Properties predicted by machine learning for real and hypothetical materials (not calculations):

crystal & symmetry & system & functional & antisite pair formation energy (nearby sites) [eV] \\
\hline
orthorhombic GaPt₃ & Pnma & interchange of one Pt atom and one Ga atom, charge: 0 & ML-r2SCAN & 1.19 \\
Rb3Cu5Se5 & Cmcm & Rb and Se on each other's sites, charge: 0 & ML-r2SCAN+rVV10 & 2.96 \\